crystal & functional & remark & Young's modulus [GPa] \\
\hline
non-crystalline Cr$_{54}$Pb$_{28}$Se$_{18}$ & ML-r2SCAN+rVV10 & a learned potential made the glass & 45.9 \\
non-crystalline (WO$_3$)$_{0.497}$(SrO)$_{0.347}$(B$_2$O$_3$)$_{0.156}$ & ML-r2SCAN+rVV10 & a learned potential made the glass & 38.9 \\
a-Ni$_{50}$W$_{21}$B$_{22}$C$_7$ & ML-r2SCAN & a learned potential made the glass; the modulus is about 15% above a fully relaxed glass's & 184 \\
a-Fe$_{69}$W$_{11}$Ta$_7$B$_{13}$ & ML-r2SCAN & a learned potential made the glass; the modulus is about 15% above a fully relaxed glass's & 168 \\
amorphous C95H5 at 2.308 g/cm³ & ML-r2SCAN+rVV10 & a learned potential made the glass & 294 \\
non-crystalline Zn$_5$Sb$_{56}$Te$_{39}$ & ML-r2SCAN+rVV10 & a learned potential made the glass & 25.7 \\
amorphous Ge64Y24S12 oxide & ML-r2SCAN+rVV10 & a learned potential made the glass & 66 \\
glassy Ta-Si-B-O-N (cation ratio Ta:Si:B = 49:27:24, N/(N+O) = 0.14) & ML-r2SCAN+rVV10 & a learned potential made the glass & 82 \\
non-crystalline (Lu$_2$O$_3$)$_{0.695}$(GeO$_2$)$_{0.305}$ & ML-r2SCAN+rVV10 & a learned potential made the glass & 113 \\
non-crystalline Si$_{0.59}$Ca$_{0.41}$O$_{0.95}$N$_{0.427}$ & ML-r2SCAN+rVV10 & a learned potential made the glass & 98 \\
non-crystalline Zn$_{0.78}$Si$_{0.13}$Bi$_{0.09}$O$_{0.47}$N$_{0.47}$ & ML-r2SCAN+rVV10 & a learned potential made the glass & 98 \\
amorphous Si67Mg27Ga6 oxide & ML-r2SCAN+rVV10 & a learned potential made the glass & 78 \\
amorphous Nb55Al29Si10La6 oxide & ML-r2SCAN+rVV10 & a learned potential made the glass & 82 \\
non-crystalline Zr$_{28}$Se$_9$S$_{63}$ & ML-r2SCAN+rVV10 & a learned potential made the glass & 42.7 \\
non-crystalline C$_{94}$H$_6$ (at.%, mass density 2.425 g cm⁻³) & ML-r2SCAN+rVV10 & a learned potential made the glass & 332 \\
a-Ti$_{49}$Cu$_{43}$Si$_8$ & ML-r2SCAN & a learned potential made the glass; the modulus is about 15% above a fully relaxed glass's & 106 \\